# Approximate values from a learned model for materials that may not exist (not calculations)

We ran ML-r2SCAN on a learned potential's paths on O migration by the vacancy mechanism in Ag2TaSbO6 [C2/m] (charge: -2, path: the easiest) and found that its migration barrier is 0.82 eV. We ran ML-r²SCAN on NiPt5GaAl [P4/mmm, no. 123] and found that its plasma frequency is 3.90 eV. When Fe0.76Hf0.04P0.2 metallic glass is calculated with ML-r²SCAN (remark: a learned potential made the glass), the formation energy is -0.15 eV/atom. We ran an ML model of a learned potential on amorphous Si54Sc28Y18 oxynitride with 37% N and found that its density is 3.54 g/cm³.